ML-r2SCAN+rVV10 with HSE06 band edges gives a substitutional N impurity at the O site in monoclinic WO(P<sub>2</sub>O<sub>7</sub>) (space group C2/m) (remark: further charges may be stable) a trap level E<sub>t</sub> − E<sub>v</sub> (+/0) of 0.60 eV.
ML-r2SCAN+rVV10 with HSE06 band edges predicts that Lu on Rb's site in RbLuO2 (space group R-3m) (remark: further charges may be stable) has a trap level E<sub>t</sub> − E<sub>v</sub> (+/0) of 4.55 eV.
ML-HSE06 gives a substitutional Y impurity at the Ca site in scheelite CaWO<sub>4</sub> (remark: further charges may be stable) a trap level E<sub>t</sub> − E<sub>v</sub> (+/0) of 4.71 eV.
ML-HSE06 gives an O monovacancy in monoclinic CaZr<sub>4</sub>O<sub>9</sub> (space group C2/m) (remark: further charges may be stable) a trap level E<sub>t</sub> − E<sub>v</sub> (+/0) of 4.19 eV.
ML-HSE06 predicts that Ag vacancy in AgBSiS4 (space group I-4) (remark: further charges may be stable) has a trap level E<sub>t</sub> − E<sub>v</sub> (+/0) of 0.13 eV.
ML-HSE06 predicts that a substitutional Li impurity at the Mg site in zinc blende MgTe (remark: further charges may be stable) has a trap level E<sub>t</sub> − E<sub>v</sub> (+/0) of 0.37 eV.
ML-DD-RSH-CAM gives Sb on Se's site in HfSe3 (space group P21/m) (remark: further charges may be stable) a trap level E<sub>t</sub> − E<sub>v</sub> (+/0) of 0.43 eV.
ML-r2SCAN with HSE06 band edges predicts that an Au antisite on the Cs site in monoclinic Cs<sub>2</sub>NaNdAu<sub>2</sub>Cl<sub>8</sub>F<sub>4</sub> (space group C2/c) (remark: further charges may be stable; 4f levels left out) has a trap level E<sub>t</sub> − E<sub>v</sub> (+/0) of 1.03 eV.
ML-r2SCAN with HSE06 band edges gives a substitutional Cl impurity at the O site in pyrochlore Lu<sub>2</sub>Sn<sub>2</sub>O<sub>7</sub> (remark: further charges may be stable) a trap level E<sub>t</sub> − E<sub>v</sub> (+/0) of 4.18 eV.
ML-HSE06 gives a substitutional Tm impurity at the Mg site in monoclinic MgSiO<sub>3</sub> (space group C2/c) (remark: further charges may be stable; 4f levels left out) a trap level E<sub>t</sub> − E<sub>v</sub> (+/0) of 6.32 eV.
ML-r2SCAN+rVV10 with HSE06 band edges gives a substitutional Ho impurity at the Sr site in orthorhombic antiperovskite Sr<sub>3</sub>SiO (remark: further charges may be stable; 4f levels left out) a trap level E<sub>t</sub> − E<sub>v</sub> (+/0) of 0.70 eV.
ML-HSE06 predicts that a substitutional Sc impurity at the Ge site in tetragonal ZnFe<sub>2</sub>GeN<sub>4</sub> (space group I-42m) (remark: further charges may be stable) has a trap level E<sub>t</sub> − E<sub>v</sub> (+/0) of 0.15 eV.
ML-DD-RSH-CAM gives a substitutional O impurity at the N site in tetragonal MgIn<sub>2</sub>SiN<sub>4</sub> (space group I-42m) (remark: further charges may be stable) a trap level E<sub>t</sub> − E<sub>v</sub> (+/0) of 2.86 eV.
ML-HSE06 predicts that interstitial S in Y5AgS8 (space group I-4) (remark: further charges may be stable) has a trap level E<sub>t</sub> − E<sub>v</sub> (+/0) of 0.43 eV.
ML-HSE06 gives interstitial Si in BeSiAsP (space group Pmm2) (remark: further charges may be stable) a trap level E<sub>t</sub> − E<sub>v</sub> (+/0) of 1.01 eV.
ML-HSE06 gives a Ge monovacancy in monoclinic Na<sub>2</sub>Ge<sub>3</sub>P<sub>3</sub> (space group C2/m) (remark: further charges may be stable) a trap level E<sub>t</sub> − E<sub>v</sub> (+/0) of 0.13 eV.
ML-r2SCAN+rVV10 with HSE06 band edges predicts that a Sn antisite on the Zn site in triclinic ZnSnPAs (space group P1) (remark: further charges may be stable) has a trap level E<sub>t</sub> − E<sub>v</sub> (+/0) of 1.14 eV.
ML-r2SCAN+rVV10 with HSE06 band edges predicts that a substitutional Ir impurity at the As site in monoclinic As<sub>2</sub>Se<sub>3</sub> (space group P2<sub>1</sub>/c) (remark: further charges may be stable) has a trap level E<sub>t</sub> − E<sub>v</sub> (+/0) of 0.37 eV.
ML-HSE06 predicts that a substitutional N impurity at the O site in rhombohedral K<sub>2</sub>Pb(SO<sub>4</sub>)<sub>2</sub> (space group R-3m) (remark: further charges may be stable) has a trap level E<sub>t</sub> − E<sub>v</sub> (+/0) of 1.70 eV.
ML-HSE06 gives a substitutional Zr impurity at the Ho site in orthorhombic HoCuS<sub>2</sub> (space group Pnma) (remark: further charges may be stable; 4f levels left out) a trap level E<sub>t</sub> − E<sub>v</sub> (+/0) of 1.80 eV.
ML-DD-RSH-CAM predicts that Dy on Ru's site in Ru3Al2Si3 (space group P-1) (remark: further charges may be stable; 4f levels left out) has a trap level E<sub>t</sub> − E<sub>v</sub> (+/0) of 0.13 eV.
ML-HSE06 gives a substitutional Ce impurity at the Na site in tetragonal NaAsN<sub>2</sub> (space group I-42d) (remark: further charges may be stable) a trap level E<sub>t</sub> − E<sub>v</sub> (+/0) of 3.30 eV.
ML-r2SCAN+rVV10 with HSE06 band edges predicts that a Hg self-interstitial in orthorhombic MgHg<sub>2</sub>Se<sub>3</sub> (space group Imm2) (remark: further charges may be stable) has a trap level E<sub>t</sub> − E<sub>v</sub> (+/0) of 0.98 eV.
ML-r2SCAN+rVV10 with HSE06 band edges predicts that a substitutional La impurity at the Ba site in orthorhombic Ba<sub>2</sub>TiS<sub>4</sub> (space group Pnma) (remark: further charges may be stable) has a trap level E<sub>t</sub> − E<sub>v</sub> (+/0) of 2.51 eV.